Estimates from a network trained on simulations for possibly hypothetical materials:

RhCo4 [I4/m], (310) surface by ML-DFT (r2SCAN) -> specific surface energy 2.3 J/m2